Rough figures, taken from calculations and perturbed at random.

Our approximate r²SCAN estimate of the unrelaxed work of separation for the CaMg–amorphous HfO2 interface (remark: a learned potential made the glass) is 2.63 J/m².
Approximate r²SCAN unrelaxed work of separation for the largely disordered AuTl–amorphous HfO2 interface, with 7 interfacial O atoms per nm² (remark: a learned potential made the glass): about 2.54 J/m².
The approximate r²SCAN data give the unrelaxed work of separation for crystalline Nb3Cr on amorphous HfO2 (remark: a learned potential made the glass) as about 3.19 J/m².
Here the unrelaxed work of separation for the crystalline ScTaN2–amorphous HfO2 interface, with 7 interfacial O atoms per nm² (remark: a learned potential made the glass) is given by approximate r²SCAN as 4.80 J/m².
With approximate r²SCAN, the unrelaxed work of separation for the crystalline W3Cu–amorphous ZrO2 interface, with 7 interfacial O atoms per nm² (remark: a learned potential made the glass) is 3.3 J/m².
With approximate r²SCAN+rVV10, the unrelaxed work of separation for monolayer h-BN on NiSi2(110) is 0.8 J/m².
The approximate r²SCAN+rVV10 prediction for the unrelaxed work of separation of monolayer WSe2 on Nb2CS2 is 0.01 J/m².
For crystalline ZrN on amorphous ZrO2 with 7 O/nm² between them (remark: a learned potential made the glass), the approximate r²SCAN unrelaxed work of separation is about 5.1 J/m².
Within approximate r²SCAN, the unrelaxed work of separation for crystalline Pd3Ir on amorphous HfSiO4 (remark: a learned potential made the glass) comes to 0.19 J/m².
Estimated unrelaxed work of separation for Ru(10-10)/1L h-BN (approximate r²SCAN+rVV10): 0.22 J/m².
Within the approximate r²SCAN+rVV10 approximation, the unrelaxed work of separation for monolayer ZrS2 on TaN(100) takes the value about 2.2 J/m².
We consider Sn(100)/1L MoSe2, for which the approximate r²SCAN+rVV10 unrelaxed work of separation is 0.2 J/m².
Our approximate r²SCAN estimate of the unrelaxed work of separation for crystalline TaTiC2 on amorphous Al2O3 with 4.5 O/nm² between them (remark: a learned potential made the glass) is 2.20 J/m².
